non-crystalline Ti0.54Si0.25Sc0.21O1.895; ML-r²SCAN (remark: a learned potential made the glass); ΔE_f: -3.06 eV atom⁻¹
non-crystalline Ge16Se71Si13; ML-r2SCAN+D3 (remark: a learned potential made the glass); ΔE_f: -0.24 eV atom⁻¹
amorphous Ge10Ga11S79; ML-r2SCAN+D3 (remark: a learned potential made the glass); ΔE_f: -0.19 eV atom⁻¹
non-crystalline Si0.8Ti0.2O2; ML-r²SCAN (remark: a learned potential made the glass); ΔE_f: -2.94 eV atom⁻¹
non-crystalline Sr0.55Si0.4Al0.05O1.425; ML-r²SCAN (remark: a learned potential made the glass); ΔE_f: -3.18 eV atom⁻¹
amorphous Al41Mg30Sr29 oxide; ML-r²SCAN (remark: a learned potential made the glass); ΔE_f: -3.05 eV atom⁻¹
non-crystalline Ga16Ge52Se32; ML-r2SCAN+D3 (remark: a learned potential made the glass); ΔE_f: -0.19 eV atom⁻¹
non-crystalline Ti0.5Sr0.42Si0.08O1.58; ML-r²SCAN (remark: a learned potential made the glass); ΔE_f: -3.17 eV atom⁻¹
amorphous Sb25Si13Te62; ML-r2SCAN+D3 (remark: a learned potential made the glass); ΔE_f: 0.01 eV atom⁻¹
amorphous Si69Sc31 oxide; ML-r²SCAN (remark: a learned potential made the glass); ΔE_f: -3.12 eV atom⁻¹
non-crystalline As20Ge11S54Te15; ML-r2SCAN+D3 (remark: a learned potential made the glass); ΔE_f: -0.09 eV atom⁻¹
non-crystalline SiLaOxNy (Si:La = 88:12, O:N = 63:37); ML-r²SCAN (remark: a learned potential made the glass); ΔE_f: -2.24 eV atom⁻¹
non-crystalline SiYOxNy (Si:Y = 73:27, O:N = 67:33); ML-r²SCAN (remark: a learned potential made the glass); ΔE_f: -2.47 eV atom⁻¹
non-crystalline Ge14Sb3Se9Te74; ML-r2SCAN+D3 (remark: a learned potential made the glass); ΔE_f: 0.06 eV atom⁻¹
non-crystalline As10Ge20Se25Te45; ML-r2SCAN+D3 (remark: a learned potential made the glass); ΔE_f: 0.00 eV atom⁻¹
non-crystalline LaSiSrOxNy (La:Si:Sr = 46:46:8, O:N = 77:23); ML-r²SCAN (remark: a learned potential made the glass); ΔE_f: -2.90 eV atom⁻¹
non-crystalline Mg0.47Al0.37Ta0.16O1.425; ML-r²SCAN (remark: a learned potential made the glass); ΔE_f: -2.98 eV atom⁻¹
amorphous Sr72Si28 oxide; ML-r²SCAN (remark: a learned potential made the glass); ΔE_f: -3.13 eV atom⁻¹
non-crystalline As38Ge62; ML-r2SCAN+D3 (remark: a learned potential made the glass); ΔE_f: -0.07 eV atom⁻¹
non-crystalline La0.38Ti0.28Mg0.23Si0.11O1.58; ML-r²SCAN (remark: a learned potential made the glass); ΔE_f: -3.29 eV atom⁻¹
non-crystalline GeMgOxNy (Ge:Mg = 71:29, O:N = 93:7); ML-r²SCAN (remark: a learned potential made the glass); ΔE_f: -2.19 eV atom⁻¹
amorphous Si62Sc32Mg6 oxide; ML-r²SCAN (remark: a learned potential made the glass); ΔE_f: -3.14 eV atom⁻¹
non-crystalline Si0.72Ge0.28O2; ML-r²SCAN (remark: a learned potential made the glass); ΔE_f: -2.71 eV atom⁻¹
a-Si-La-O (cation ratio Si:La = 79:21); ML-r²SCAN (remark: a learned potential made the glass); ΔE_f: -3.09 eV atom⁻¹
non-crystalline AlSiOxNy (Al:Si = 60:40, O:N = 90:10); ML-r²SCAN (remark: a learned potential made the glass); ΔE_f: -2.81 eV atom⁻¹
amorphous Ge26Si67Te7; ML-r2SCAN+D3 (remark: a learned potential made the glass); ΔE_f: -0.27 eV atom⁻¹
amorphous Y50Al27As23 oxide; ML-r²SCAN (remark: a learned potential made the glass); ΔE_f: -3.19 eV atom⁻¹
non-crystalline Si0.66Al0.29Y0.05O1.83; ML-r²SCAN (remark: a learned potential made the glass); ΔE_f: -3.00 eV atom⁻¹
non-crystalline GeYOxNy (Ge:Y = 76:24, O:N = 71:29); ML-r²SCAN (remark: a learned potential made the glass); ΔE_f: -1.97 eV atom⁻¹
amorphous Se50Ti24Al17La9 oxynitride with 21% N; ML-r²SCAN (remark: a learned potential made the glass); ΔE_f: -2.06 eV atom⁻¹
non-crystalline SiSrScOxNy (Si:Sr:Sc = 39:31:30, O:N = 68:32); ML-r²SCAN (remark: a learned potential made the glass); ΔE_f: -2.65 eV atom⁻¹
amorphous Ga39Sb7Te54; ML-r2SCAN+D3 (remark: a learned potential made the glass); ΔE_f: -0.27 eV atom⁻¹